4H-SiC covered by Al0.7Be0.3S1.35 by ML-r2SCAN with hybrid band edges (remark: a learned potential made the glass; this method failed a lab check) -> CBO (barrier for electrons) 1.0 eV
WS2 monolayer covered by Sm2O3 by ML-r2SCAN with hybrid band edges (remark: a learned potential made the glass; this method failed a lab check; 4f levels left out) -> CBO (barrier for electrons) 2.9 eV
GaN covered by B0.6Nb0.4O1.9 by ML-r2SCAN with hybrid band edges (remark: a learned potential made the glass; this method failed a lab check) -> CBO (barrier for electrons) 1.4 eV
Si covered by Sc0.9Y0.1O1.5 by ML-r2SCAN with hybrid band edges (remark: a learned potential made the glass; this method failed a lab check) -> CBO (barrier for electrons) 1.6 eV
4H-SiC covered by Al0.5Sc0.5O0.91N0.39 by ML-r2SCAN with hybrid band edges (remark: a learned potential made the glass; this method failed a lab check) -> CBO (barrier for electrons) 0.6 eV
amorphous Si0.7Ba0.3O1.03N0.44 on GaN by ML-r2SCAN with hybrid band edges (remark: a learned potential made the glass; this method failed a lab check) -> CBO (barrier for electrons) 2.4 eV
MoSe2 monolayer covered by P0.7Hf0.3O1.65 by ML-r2SCAN with hybrid band edges (remark: a learned potential made the glass; this method failed a lab check) -> CBO (barrier for electrons) 2.4 eV
WS2 monolayer covered by Si0.7Al0.3O1.85 by ML-r2SCAN with hybrid band edges (remark: a learned potential made the glass; this method failed a lab check) -> CBO (barrier for electrons) 2.5 eV
3C-SiC covered by N2O5 by ML-r2SCAN with hybrid band edges (remark: a learned potential made the glass; this method failed a lab check) -> CBO (barrier for electrons) 2.3 eV
amorphous B0.5Hf0.5O1.07N0.46 on SiGe3 by ML-r2SCAN with hybrid band edges (remark: a learned potential made the glass; this method failed a lab check) -> CBO (barrier for electrons) 2.3 eV
WSe2 monolayer covered by Ta2O5 by ML-r2SCAN with hybrid band edges (remark: a learned potential made the glass; this method failed a lab check) -> CBO (barrier for electrons) 0.2 eV
WSe2 monolayer covered by TixHf1−xO2 (x = 0.7) by ML-r2SCAN with hybrid band edges (remark: a learned potential made the glass; this method failed a lab check) -> CBO (barrier for electrons) 0.0 eV